Mg2O4Si in I4/mmm, silicon self-interstitial
functional: ML-r²SCAN with HSE06 band edges
remark: further charges may be stable
acceptor level (0/-1) below Ec: 1.47 eV

ordered AgGaSe1.5S0.5 in C2, sulfur-site fluorine
functional: ML-r²SCAN with HSE06 band edges
remark: further charges may be stable
acceptor level (0/-1) below Ec: 0.38 eV

Ca2FN in I4_1/amd, nitrogen-on-fluorine antisite defect
functional: ML-DD-RSH-CAM
remark: further charges may be stable
acceptor level (0/-1) below Ec: 2.37 eV

ordered In0.5Al0.5P in P-4m2, phosphorus-on-aluminum antisite defect
functional: ML-r²SCAN with HSE06 band edges
remark: further charges may be stable
acceptor level (0/-1) below Ec: 0.31 eV

SbSi5 in Cm, Si vacancy
functional: ML-r²SCAN+rVV10 with HSE06 band edges
remark: further charges may be stable
acceptor level (0/-1) below Ec: 0.43 eV

ordered In0.5Ga0.5As in P-4m2, indium-site magnesium
functional: ML-DD-RSH-CAM
remark: further charges may be stable
acceptor level (0/-1) below Ec: 0.70 eV

K2Sn(NH2)6 in R-3, Al on Sn's site
functional: ML-r²SCAN with HSE06 band edges
remark: further charges may be stable
acceptor level (0/-1) below Ec: 2.15 eV

ordered Mg0.25Cd0.75Te in Amm2, magnesium-site vanadium
functional: ML-r²SCAN+rVV10 with HSE06 band edges
remark: further charges may be stable
acceptor level (0/-1) below Ec: 0.01 eV

BiCu2S4Sb in Pmn2_1, copper vacancy defect
functional: ML-DD-RSH-CAM
remark: further charges may be stable
acceptor level (0/-1) below Ec: 1.46 eV

Sr2CaWO6 in P21/c, Pt on Sr's site
functional: ML-DD-RSH-CAM
remark: further charges may be stable
acceptor level (0/-1) below Ec: 1.61 eV

Cs2F12Fe3Li in R-3m, fluorine vacancy defect
functional: ML-DFT-HSE06
remark: further charges may be stable
acceptor level (0/-1) below Ec: 0.57 eV

Al2O3 in Ia-3, aluminum-site manganese
functional: ML-r²SCAN with HSE06 band edges
remark: further charges may be stable
acceptor level (0/-1) below Ec: 3.48 eV